# A fitted model's guesses (not first-principles results)

Calculations on ScZrS3 (P21/m) with ML-r2SCAN meta-GGA yield a F_vib(200 K) of 25 meV/atom.
Calculations on Bi2PtSO7 (I-4m2) with ML-r2SCAN meta-GGA yield a F_vib(200 K) of 52 meV/atom.
With ML-r2SCAN meta-GGA, we obtain for monoclinic Y4Al2O9 a F_vib(200 K) of 61 meV/atom.
With ML-r2SCAN meta-GGA, we obtain for CuZnGaF6 (P42nm) a F_vib(200 K) of 31 meV/atom.